Calculated results with some random noise added

At the approximate HSE06 level, an empty Hf lattice site and the Ti-on-Hf substitution on neighbouring sites in o-HfO2 (Pca21) (remark: Ti_Hf–v_Hf(-4) may not be converged; Ti_Hf–v_Hf can rearrange into a lower defect; v_Hf(-4) may not be converged; v_Hf can rearrange into a lower defect) shows a charge-conserving binding energy for Ti_Hf(0) + v_Hf(-4) → Ti_Hf–v_Hf(-4) of 0.76 eV.